Estimates for ideal, clean interfaces

Within estimated r2SCAN+rVV10, the K₂SnCl₆ (100)/B (01-12) interface is found to have an interface separation energy of 0.64 J/m2.
Within estimated r2SCAN+rVV10, the HfN (100)/TaAs₂ (10-1) interface is found to have an interface separation energy of 2.02 J/m2.
Re(0001) on PbF2(111) (fluorite structure) was studied in estimated r2SCAN+rVV10 (remark: this method failed a lab check: a work of adhesion's change between two substrates), where its work of interfacial separation per unit area equals 0.93 J/m2.
the TbN (100)/LiOH (001) interface was studied in estimated r2SCAN+rVV10, where its interface separation energy equals 1.5 J/m2.
P-4m2 AlInAs2(112) [zincblende (110)] on Fm-3m Mg2Sn(110) was studied in estimated r2SCAN+rVV10, where its interface separation energy equals 0.86 J/m2.
Im-3m Li(110) on Pm-3m LaSn3(100) was studied in estimated r2SCAN+rVV10, where its interface separation energy equals 1.6 J/m2.
the BaO (100)/AgGaS₂ (110) interface was studied in estimated r2SCAN+rVV10, where its interface separation energy equals 0.72 J/m2.
the HfTe₃ (001)/δ-NbN (100) interface was studied in estimated r2SCAN+rVV10, where its interface separation energy equals 1.09 J/m2.
Within estimated r2SCAN+rVV10, the Cu₃Au (100)/RuAl (100) interface is found to have an interface separation energy of 4.13 J/m2.
the TaAs₂ (20-1)/LaN (100) interface was studied in estimated r2SCAN+rVV10 (remark: this method failed a lab check: work of separation), where its interface separation energy equals 1.28 J/m2.
Within estimated r2SCAN+rVV10, the MoP (10-11)/IrSi (101) interface is found to have an interface separation energy of 3.53 J/m2.
Within estimated r2SCAN+rVV10, the Ca₃WO₆ (010)/BiInO₃ (100) interface is found to have an interface separation energy of 2.12 J/m2.